ML-r²SCAN+rVV10 gives SnTe4Ti (space group C2/m, no. 12) an Im ε_inter at ħω = 0.5 eV of 25.5.